W2CdLi2O8 (space group P-1, #2), Ni(Cd) center, at the chemical potential limit most favorable to the defect | ML-r²SCAN with HSE06 band edges (remark: further charges may be stable) | E_form (E_F at midgap): 0.16 eV
Ta3Au/Si(110), with interfacial Sb | ML-r²SCAN with HSE06 band edges (remark: this method failed a lab check) | Schottky barrier to the conduction band: 0.31 eV
glassy Y0.59Zr0.3La0.11O1.65 | ML-r2SCAN meta-GGA (remark: a learned potential made the glass) | static dielectric constant: 20.9
glassy Ti0.39Ba0.34Zr0.27O1.66 | ML-r2SCAN meta-GGA (remark: a learned potential made the glass) | static dielectric constant: 18.0
Hf3MnSe6 (space group R-3, #148) | ML-HSE06 hybrid DFT | predicted band gap: 0.00 eV
LaGa2/AlP(001) | ML-r²SCAN with HSE06 band edges (remark: this method failed a lab check) | Schottky barrier to the conduction band: 0.39 eV
HfCsCdOF5 (space group Pna21, #33), absolute temperature 300 K | ML-r2SCAN meta-GGA | isotopically pure lattice thermal conductivity: 0.90 W/mK
BeCd3S4 (space group I-42m, #121), S(Cd) center | ML-DD-RSH-CAM (remark: further charges may be stable) | (+/0) CTL above the VBM: 1.07 eV
IrGa/Cd2SeTe(001) | ML-r²SCAN with HSE06 band edges (remark: this method failed a lab check) | Schottky barrier to the conduction band: 0.07 eV
trigermanium tetranitride(131) (space group Cmcm, #63) | ML-r2SCAN meta-GGA | surface formation energy: 1.37 J m⁻²
CaLa2Zr2Si3Au8 (space group I4/mmm, #139) | ML-r2SCAN meta-GGA | formation energy: -0.73 eV/atom
Sr2B2AsPO10 (space group P3121) | ML-HSE06 hybrid DFT | electronic dielectric constant: 2.77
CdZn2TeS2 (space group Cmc21, #36) | ML-r²SCAN+rVV10 | G: 24.2 GPa
ZrCr2O5 (space group I41/amd, #141) | ML-r²SCAN+U | conduction-band effective mass: 0.96 m_0
Bi2O6S (space group P31, #144) | ML-r²SCANh (remark: without LO-TO splitting) | top zone-centre optical mode: 1148 cm-1
YMgVSO3·9H2O (space group P21, #4) | ML-r²SCAN+rVV10 | hole effective mass: 19.2 m_0
In0.5Ga0.5As0.9375P0.0625/In0.375Al0.0625Ga0.5625P on In0.5Al0.5As(001) | ML-HSE06 with spin–orbit coupling (remark: this method failed a lab check) | barrier height for electrons going from In0.5Ga0.5As0.9375P0.0625 to In0.375Al0.0625Ga0.5625P: 0.54 eV
HfN(100)/InSe monolayer junction | ML-r²SCAN+rVV10 with HSE06 band edges (remark: this method failed a lab check) | Schottky barrier to the conduction band: 0.43 eV
YS/AlGaN2(10-10) | ML-r²SCAN with HSE06 band edges (remark: this method failed a lab check) | Schottky barrier to the conduction band: 1.65 eV
PbTe2 (space group I4/mcm) | ML-r²SCAN+rVV10 | bulk modulus K: 41.9 GPa
TiS2/PtTe2 monolayer junction | ML-r²SCAN+rVV10 with HSE06 band edges (remark: this method failed a lab check) | Schottky barrier to the conduction band: 1.03 eV
LiTlC2O6 (space group Pbcm, #57) | ML-r2SCAN meta-GGA | conduction-band effective mass: 0.86 m_0
AgLi4NaSb2Br12 (space group P-1, #2) | ML-r²SCAN+rVV10 | formation energy: -1.16 eV/atom
MgBeS2 (space group Cm) | ML-HSE06, on the structure from r²SCAN+rVV10 | HSE06 electronic dielectric constant: 4.29
hexagonal Ru(10-10) on cubic BeS(111)A, lattice match 4 | ML-r²SCAN+rVV10 with HSE06 band edges (remark: this method failed a lab check) | Schottky barrier to the conduction band: 1.72 eV
V3B4 (space group Immm, #71), neutral Va(B) center, B-rich limit | ML-r2SCAN meta-GGA | defect formation energy: 1.91 eV
glassy As47Ga7Ge46 | ML-r²SCAN+D3 (remark: a learned potential made the glass) | predicted band gap excluding tail states: 1.37 eV
Na7Mg4TlS4 (space group P-43m) | ML-HSE06 hybrid DFT | predicted band gap: 0.47 eV
tetragonal Ba2PbO4(110) with a perovskite LaRhO3(100) overlayer, lattice match 2 | ML-r²SCAN+rVV10 (remark: this method failed a lab check) | ideal work of separation: 2.08 J m⁻²
barium aluminum sulfide(001) (space group Pnma, #62), from the bulk band edges | ML-HSE06 hybrid DFT | E_vac − E_VBM: 6.62 eV
ZnP2 (space group P21/c) | ML-r2SCAN meta-GGA | hole effective mass: 0.45 m_0
ZrCa4N4 (space group P-1, #2), absolute temperature 300 K | ML-r2SCAN meta-GGA | isotopically pure lattice thermal conductivity: 5.7 W/mK